Estimates, from a fitted model

# ML-estimated Debye temperature [K]; ML-estimated melting point [kelvins]; ML-estimated thermal conductivity [W/(cm K)]
CaPtSb is 243, 1639, 0.21
BeGeAs is 411, 1154, 0.16
Ge₄NdSe₆ is 227, 1029, 0.0072
Pr₀.₉Bi₁.₁Ru₂O₆.₉₄ is 398, 1525, 0.022
Rb3Cl2 is 132, 792, 0.036
AlCrEr is 307, 1507, 0.038
In₉Pt₂Sr is 191, 947, 0.25
AuIr2Si2 is 257, 1570, 0.20